Compound & Symmetry & Case & Theory & Remark & Result \\
\hline
BiTaO4 & C2/c & - & ML-DFT-r2SCAN & - & ε_ion 60 \\
Sr2Cu3Be4Al3 & Cm & - & ML-DFT-r2SCAN & - & density 4.07 g/cm^3 \\
YIrPd2 & I4/mmm & - & ML-DFT-r2SCAN & - & Fermi velocity vF (rms) 4.63 ×10⁵ m/s \\
HfZrNi3Rh12 & I-4 & - & ML-DFT-r2SCAN & - & Ranganathan–Ostoja-Starzewski anisotropy index 0.37 \\
ordered La4As0.5P2.5 & I-4 & - & ML-r²SCAN+rVV10 & - & reflectivity for light of wavelength 550 nm 26.2 % \\
FrSrScTeF10 & C2/m & - & ML-DFT-r2SCAN & - & elastic constant C44 19.0 GPa \\
CuAu2Zn6 & Imm2 & - & ML-DFT-r2SCAN & - & compressional wave velocity 3.68 km/s \\
Ca2ZnBiP & P21/m & Fe on Zn's site & ML-DFT-HSE06 & further charges may be stable & (−1/0) charge transition level below the CBM 0.20 eV \\